These calculated values have been blurred a little, so none is exact

When a complex of Hf substituting for In and a V_Zn vacancy in crystalline InGaZnO4, with Ga and Zn ordered in rows is calculated with approximate HSE06, the binding energy with the Fermi level at mid-gap is 1.14 eV.